Learned estimates of DFT results.

When LiMnSb2O7 (P1) is calculated with ML-r²SCAN+U shifted to the HSE06 gap, the constringence is 20.9.
When NaSn2BiCl8 (P2/m) is calculated with ML-r²SCAN shifted to the HSE06 gap with spin–orbit coupling, the constringence is 8.3.
When RbLi5ZrTe2O11 (P1, triclinic) is calculated with ML-r²SCAN shifted to the HSE06 gap, the constringence is 44.1.
When Cs4Ta2Sn3Te2S21 (P-1, triclinic) is calculated with ML-r²SCAN+rVV10 shifted to the HSE06 gap, the constringence is 7.7.
When BaBe2CoF8 (C2/m, monoclinic) is calculated with ML-r²SCAN+U shifted to the HSE06 gap, the constringence is 99.
When C7H9AgF4O4S2 (P-1, triclinic) is calculated with ML-r²SCAN+rVV10 shifted to the HSE06 gap, the constringence is 33.8.
We ran ML-r²SCAN+U shifted to the HSE06 gap on SrNi2(AsO4)2 (R-3, rhombohedral) and found that its constringence is 43.7.
When C20H8Cl6O6 (P-1) is calculated with ML-r²SCAN+rVV10 shifted to the HSE06 gap, the constringence is 13.1.
When CsLiUF8 (I-4) is calculated with ML-r²SCAN shifted to the HSE06 gap with spin–orbit coupling, the constringence is 29.1.
We ran ML-r²SCAN+rVV10 shifted to the HSE06 gap on Bi2Hg3S2Cl8 (C2/m, monoclinic) and found that its constringence is 17.1.
We ran ML-r²SCAN shifted to the HSE06 gap on Ac3O4At (P4/mmm, tetragonal) and found that its constringence is 24.4.
We ran ML-r²SCAN shifted to the HSE06 gap on Sr6RuO8 (Fm-3m, cubic) and found that its constringence is 21.2.